Machine-learning estimates, not calculations

Compound  Space group  Case  Theory  Remark  Result
low quartz (silica)  -  defect pair of a substitutional B impurity at the Si site and a Si-site vacancy (B$_{\mathrm{Si}}$–V$_{\mathrm{Si}}$)  ML-HSE06  shallow levels aren't counted  transition level above valence band (-4/-5) 6.28 eV
4H-silicon carbide  P6$_{3}$mc  defect pair of a C-on-Si antisite and a Na interstitial (C$_{\mathrm{Si}}$–Na$_{\mathrm{i}}$)  ML-HSE06  shallow levels aren't counted  transition level above valence band (+1/-1) 2.97 eV
α-quartz GeO2  P3121  Lu on Ge's site next to P on Ge's site  ML-estimated HSE06  shallow levels aren't counted  transition level above valence band (+1/0) 1.23 eV
zircon (ZrSiO$_{4}$)  -  defect pair of a substitutional N impurity at the O site and a Li interstitial (N$_{\mathrm{O}}$–Li$_{\mathrm{i}}$)  surrogate HSE06  shallow levels aren't counted  transition level above valence band (+5/+2) 0.82 eV